Estimated by a model fitted to DFT

P63/mmc Ho(10-11) on P63/mmc Hf(0001) | ML-predicted r²SCAN+rVV10 | work of separation: 2.89 J/m²
cubic ScAuSn(110) with a cubic Cu₃TaSe₄(110) overlayer | ML-predicted r²SCAN+rVV10 | work of separation: 1.13 J/m²
Pm-3m ZrRu(100) on Fm-3m NaF(100) | ML-predicted r²SCAN+rVV10 (remark: this method failed a lab check: work of separation) | work of separation: 1.29 J/m²
cubic YH₂(111) with a tetragonal TiGa₃(112) overlayer | ML-predicted r²SCAN+rVV10 | work of separation: 1.84 J/m²
Pnma Pt3Ge2(001) on P21/c Ba2Bi2O5(100) | ML-predicted r²SCAN+rVV10 (remark: this method failed a lab check: work of separation) | work of separation: 0.95 J/m²
cubic NdPt₂(111) with a cubic LuIr₂(111) overlayer | ML-predicted r²SCAN+rVV10 | work of separation: 4.72 J/m²
Cu(111) on LaInO3(010) (orthorhombic perovskite structure) | ML-predicted r²SCAN+rVV10 (remark: this method failed a lab check: a work of adhesion's change between two substrates) | work of separation: 2 J/m²
Im-3m Ta(110) on F-43m CdTe(111)B | ML-predicted r²SCAN+rVV10 (remark: this method failed a lab check: work of separation) | work of separation: 2.26 J/m²
orthorhombic GeAsSe(001) with a tetragonal FeNi(001) overlayer | ML-predicted r²SCAN+rVV10 (remark: this method failed a lab check: work of separation) | work of separation: 1.64 J/m²
orthorhombic Hf₃AlN(001) with a tetragonal Nb₅Si₃(110) overlayer | ML-predicted r²SCAN+rVV10 | work of separation: 3.53 J/m²
P21/c Co2Al9(001) on Fd-3m MgRh2O4(100) | ML-predicted r²SCAN+rVV10 (remark: this method failed a lab check: work of separation) | work of separation: 5.53 J/m²
Fddd TiSi2(010) on P-3m1 SrMg2As2(10-11) | ML-predicted r²SCAN+rVV10 (remark: this method failed a lab check: work of separation) | work of separation: 1.12 J/m²
monoclinic HgCdO₂(100) with a cubic VH₂(110) overlayer | ML-predicted r²SCAN+rVV10 (remark: this method failed a lab check: work of separation) | work of separation: 1.93 J/m²
cubic ThTe(110) with a cubic CuAu₃(100) overlayer | ML-predicted r²SCAN+rVV10 | work of separation: 2.31 J/m²
cubic Li₂O(111) with a cubic PdAs₂(111) overlayer | ML-predicted r²SCAN+rVV10 (remark: this method failed a lab check: work of separation) | work of separation: 0.75 J/m²
cubic InSb(110) with a hexagonal Pd₂Si(101̄0) overlayer | ML-predicted r²SCAN+rVV10 (remark: this method failed a lab check: work of separation) | work of separation: 1.56 J/m²
cubic TiW(100) [bcc (100)] with a cubic FeNi₃(100) overlayer | ML-predicted r²SCAN+rVV10 | work of separation: 4.79 J/m²
CuPd(110)/TiN(110) | ML-predicted r²SCAN+rVV10 (remark: this method has passed no lab check, and failed one on pairs that react) | work of separation: 3.28 J/m²
trigonal Nd₂O₂Se(011̄1) with a tetragonal Gd₂BiO₂(001) overlayer | ML-predicted r²SCAN+rVV10 (remark: this method failed a lab check: work of separation) | work of separation: 1.63 J/m²
P4/mmm MnPd(110) on F-43m InSb(110) | ML-predicted r²SCAN+rVV10 (remark: this method failed a lab check: work of separation) | work of separation: 1.86 J/m²
orthorhombic Zn₂SnO₄(010) [spinel (110)] with an orthorhombic BaPbO₃(001) overlayer | ML-predicted r²SCAN+rVV10 | work of separation: 1.57 J/m²
Fm-3m Ag(111) on P63/mmc BaAgSb(0001) | ML-predicted r²SCAN+rVV10 (remark: this method failed a lab check: work of separation) | work of separation: 0.68 J/m²
cubic Ca₃PN(100) with a cubic SiC₂N₄(100) overlayer | ML-predicted r²SCAN+rVV10 | work of separation: 1.1 J/m²
W(100) (Im3̄m) with a cubic Cr(110) overlayer | ML-predicted r²SCAN+rVV10 | work of separation: 4.5 J/m²
tetragonal Na₂HgO₂(001) with an orthorhombic AlGaN₂(100) [wurtzite (11-20)] overlayer | ML-predicted r²SCAN+rVV10 | work of separation: 0.73 J/m²
cubic ZnTe(110) with a cubic YP(100) overlayer | ML-predicted r²SCAN+rVV10 (remark: this method failed a lab check: work of separation) | work of separation: 0.4 J/m²
P6/mmm ThNi2(10-11) on I4/m Zr5Te4(110) | ML-predicted r²SCAN+rVV10 | work of separation: 1.66 J/m²
Fm-3m CaSe(100) on R-3m CuAlO2(01-12) | ML-predicted r²SCAN+rVV10 | work of separation: 0.55 J/m²
P63/mmc Cr2AlC(0001) on Fddd Sc2S3(001) | ML-predicted r²SCAN+rVV10 (remark: this method failed a lab check: work of separation) | work of separation: 1.94 J/m²
rhombohedral Ti₂O₃(0001) with a hexagonal FeSn(101̄0) overlayer | ML-predicted r²SCAN+rVV10 | work of separation: 1.89 J/m²
Fm-3m Cu(111) on F-43m BeTe(110) | ML-predicted r²SCAN+rVV10 (remark: this method failed a lab check: work of separation) | work of separation: 1.14 J/m²
orthorhombic BiTaO₄(010) with a cubic YPd₃(111) overlayer | ML-predicted r²SCAN+rVV10 (remark: this method failed a lab check: work of separation) | work of separation: 1.8 J/m²